formula	symmetry	system	theory	remark	result
rhombohedral Br3CsMg	R-3	-	ML-r²SCAN+rVV10	-	hole mass 3.3 m_e
trigonal AgAsLa2O2	P3m1	-	ML-DFT (r2SCAN)	-	electronic permittivity by r2SCAN 9.7
orthorhombic As2CuFe2LaPd6	Pmm2	-	ML-DFT (r2SCAN)	-	energy of formation -0.45 eV per atom
Pd (111) coating on ruthenium diboride-type OsB2 (110)	-	-	ML-r²SCAN+rVV10	this method failed a lab check	work of separation 4.07 J/m²
monoclinic As2CuTi	P21	-	ML-DFT (r2SCAN)	-	energy of formation -0.48 eV per atom
Co5ZnGa4	P4/mmm	(112) surface	ML-DFT (r2SCAN)	-	work function 4.68 eV
tetragonal CdTi4	I4/m	-	ML-DFT (PBEsol)	-	bulk modulus 111 GPa
1L Sb2Te3/Mo (110) interface	-	-	ML-r²SCAN+rVV10 with HSE06 band edges	this method failed a lab check	electron barrier -0.27 eV
hexagonal BaO9RbV3	P-6c2	Rb vacancy migration, ion charge: 1, path: the easiest	ML-HSE06 on a learned potential's paths	-	migration barrier 0.98 eV
P42/ncm AuBr(001) on F-43m YPtSb(110), fit 3	-	-	ML-r²SCAN+rVV10 with HSE06 band edges	-	valence offset (film less substrate) -1.55 eV
a-GeAsTeSe (atomic ratio Ge:As:Te:Se = 28:16:31:25)	-	-	ML-r²SCAN+rVV10	a learned potential made the glass	formation energy -0.02 eV/atom
tetragonal IrNb8	P-4m2	-	ML-DFT (PBEsol)	-	shear modulus 63 GPa
orthorhombic Ga9Ir2Lu3	Immm	-	ML-DFT (r2SCAN)	-	energy of formation -0.67 eV per atom
tetragonal GeMoO4	I41md	-	ML-DFT (r2SCAN)	-	shear modulus 117 GPa
monoclinic O6Pt2SeTe	C2/m	(001) facet, from the bulk band edges	ML-DFT (r2SCAN)	-	ionization potential 5.67 eV
trigonal Au2Fe4IrNiPd4	P-3m1	-	ML-DFT (r2SCAN)	-	bulk modulus 183 GPa